Task: estimate the ML-r2SCAN+D4 result for rhombohedral Ge$_4$Se$_3$ (R-3m).
Answer: rigidity modulus 25.3 GPa

Q: What does ML-DFT-r2SCAN give for tetragonal Li$_5$Ba$_3$Cu$_2$ (P4/mbm)?
A: The rigidity modulus is 7.4 GPa.

Q: What does ML-r2SCAN+U+rVV10 give for rhombohedral Mg$_9$MnO$_8$(PO$_4$)$_2$ (R-3m)?
A: The rigidity modulus is 88 GPa.

Q: What does ML-DFT-r2SCAN give for orthorhombic Sr$_3$LaTh$_6$Rh$_2$N$_{10}$ (Ima2)?
A: The rigidity modulus is 66 GPa.

Q: What does ML-DFT-r2SCAN give for hexagonal Ce$_3$Nd$_6$Ni$_{13}$B$_{17}$ (P6/mmm)?
A: The rigidity modulus is 88 GPa.

Task: estimate the ML-DFT-r2SCAN result for monoclinic Y$_2$MoMnSi$_2$C (Cm).
Answer: rigidity modulus 74 GPa

Q: What does ML-DFT-r2SCAN give for trigonal CaCdSn$_2$B$_2$ (P-3m1)?
A: The rigidity modulus is 27.8 GPa.

Task: estimate the ML-DFT-r2SCAN result for tetragonal CaCdW$_2$O$_7$ (P4mm).
Answer: rigidity modulus 78 GPa

Q: What does ML-r2SCAN+rVV10 give for Rb8Y6Sc2Te4S9O3 (C2/c)?
A: The rigidity modulus is 27.0 GPa.

Q: What does ML-r2SCAN+rVV10 give for AsSbTe3 (C2/m)?
A: The rigidity modulus is 16.6 GPa.

Task: estimate the ML-r2SCAN+rVV10 result for tetragonal In$_3$AsS$_6$ (I-4m2).
Answer: rigidity modulus 15.8 GPa

Task: estimate the ML-DFT-r2SCAN result for tetragonal La$_3$Cu$_2$In (P4/mmm).
Answer: rigidity modulus 21.0 GPa